Machine-learning estimates, not calculations

| Crystal | Symmetry | Case | Functional | Remark | Result |
|---|---|---|---|---|---|
| θ-alumina | C2/m, no. 12 | defect pair of the hydrogen interstitial and an antimony dopant on an aluminum site ($\mathrm{H_{i}}$–$\mathrm{Sb_{Al}}$) | ML-estimated HSE | - | binding energy (positive if they attract) (Sb_Al(+2) + H_i(+1) → Sb_Al–H_i(+3)) -1.15 eV |
| diamond cubic silicon | - | defect pair of the iron interstitial and a substitutional antimony impurity ($\mathrm{Fe_{i}}$–$\mathrm{Sb_{Si}}$) | ML-estimated HSE | - | binding energy (positive if they attract) (between neutral defects) 0 eV |
| h-BN | P63/mmc | Ga on B's site next to a vacancy of N | ML-HSE | - | binding energy (positive if they attract) (Ga_B(0) + v_N(+1) → Ga_B–v_N(+1)) 2.71 eV |
| sinoite (disilicon dinitride oxide) | - | defect pair of the hydrogen interstitial and the copper interstitial ($\mathrm{H_{i}}$–$\mathrm{Cu_{i}}$) | surrogate HSE | shallow levels aren't counted | transition level below conduction band (0/-2) 0.87 eV |